Machine-learning estimates, not calculations

1. P6222 TaGe2(0001) on Pna21 ZnGeN2(010): ML-predicted r²SCAN+rVV10 (remark: this method failed a lab check: work of separation) work of separation 2.3 J/m²